Estimates, from a fitted model

For each compound: ML-estimated band gap energy [eV]; ML-estimated thermal conductivity κ [W/(m K)]; ML-estimated bulk modulus [GPa]
Li2Mg0.58Ca0.42Ge, 0.76 2.20 42.2
CaMoH₂O₅ (P1̄), 4.22 2.34 48.2
Sr₀.₂Ba₀.₈B₄O₇, 6.12 3.44 58
Ba2Ni0.9Sr0.1WO6, 3.22 3.39 146
Ba₀.₉₂Mg₀.₀₈TiSe₃ (P31c), 0.21 0.340 46.1
SCl₄, 3.26 1.33 7.4
Bi₄GaSbS₉, 1.29 0.57 39.8
C₀.₇₅N₀.₂₅, 2.83 36.4 40.2
NaInCu₂Se₃, 1.27 0.91 38.4
La₄YbSbS₉, 1.73 0.80 64
Sn0.82Ca0.18S, 1.19 0.80 42.1
Sr₁.₉₈Ca₀.₀₂EuCu₃Pb₂O₈, 1.24 2.13 98
Cs₃HS, 3.18 0.67 12.4
Ba₃Na₄Ag₄P₂S₁₂, 2.75 0.53 40.5
Ba₃Ag₂Ge₂Se₈, 1.90 0.486 37.4
Y₂B₄S₉, 2.82 2.58 63
TbCo₂O₅, 0.99 4.42 171
P₀.₉₈As₀.₀₂ (P2/c), 1.12 9.9 20.0
ZnW₀.₁Mo₀.₉O₄ (P2/c), 3.14 2.67 150
Er₀.₁Y₁.₉ZnPdO₆, 2.00 2.55 176
AlSe, 2.32 14.3 30.1
MgSn0.2Ge0.8As2, 1.39 5.1 62
Ag₁.₉H₀.₁WO₄, 3.19 0.82 68
Cs₃Sr₂AsSe₁₁, 1.75 0.427 19.1